Values estimated by a neural network for possibly hypothetical materials (not first-principles results):

crystal, symmetry, case, method, ionization potential [eV]
KNa3Ga4Se6, C2/m, "(20-1) surface, from the bulk band edges", ML-hybrid DFT (HSE06), 4.40